Estimates, from a fitted model

For each compound: ML-estimated Young's modulus [GPa]; ML-estimated modulus of compression [gigapascals]; ML-estimated Debye temperature [K]; ML-estimated enthalpy of formation [eV/at.]; ML-estimated melting point [K]
Rh3Sn: 210 210 310 -0.33 1763
Al(CoB)2: 290 200 680 -0.39 1596
Ti0.14V0.86C: 470 280 930 -0.59 2787
AuN1.017Tb0.0015Lu0.0135: 51 71 160 0.59 845
CrN0.8924O0.0776: 400 250 730 -0.76 2071
Ti0.135Cr0.405Ta0.22V0.24C: 440 290 710 -0.44 2409
Mo0.05Nb0.95Ti0.98: 80 140 240 -0.04 1867
EuB2ClO4: 110 77 390 -2.88 1371
Cu3Al: 120 130 330 -0.18 1300
Ba2NbAuO6: 140 120 320 -2.49 1843
Ce2ZnSi2: 120 76 310 -0.72 1679
Al23O50: 330 210 930 -2.76 1784
Ti0.7Zr0.3B2: 554 240 1100 -1.08 3401
NiMo: 290 240 460 -0.06 1798
EuNiP (space group P6_3/mmc, No. 194): 120 80 290 -1.13 1662
Al2CdPd3Se6S4: 49 42 220 -0.59 1038
SrLa2Al2O7: 240 160 550 -3.62 2085
Hf5Al0.85Ni4O0.15: 150 150 270 -0.57 1713
Cd9Si4B2: 80 71 240 0.09 856
Fe3Ir (space group Pnma, No. 62): 200 180 350 -0.07 1728
Ce3Pd7Rh2: 130 140 250 -0.74 1542
Co0.4Fe2.6Si: 220 180 490 -0.28 1592
Al3Ni5: 200 170 470 -0.54 1554
Eu2Gd4Mg3Ti3S17: 90 72 310 -1.93 1518
Fe0.63Mn0.37: 200 120 430 -0.03 1558
Ge10.63Ni0.0936Co2.2464: 140 110 360 -0.07 838
AlV4C3: 350 210 790 -0.57 2428
TiCoNi: 200 180 420 -0.37 1429